Machine-learning estimates, not calculations

We ran ML-r2SCAN+rVV10 on RuAl(110) on top of Ta-terminated Ta₂N(0001) (remark: this method has passed no lab check, and failed one on pairs that react) and found that its work of separation (WoS) is 5.4 J/m2. When Cu(111) on top of Pt-terminated PtCoO₂(0001) is calculated with ML-r2SCAN+rVV10 (remark: this method has passed no lab check, and failed one on pairs that react), the work of separation (WoS) is 4.9 J/m2. We ran ML-r2SCAN+rVV10 on a film of tetragonal CoPt(100) on CsCl-type NdZn(110) and found that its work of interfacial separation is 4 J/m2. We ran ML-r2SCAN+rVV10 on a film of L21 Co₂FeAl(110) on α-Pt₂Si(112) and found that its work of interfacial separation is 4.3 J/m2.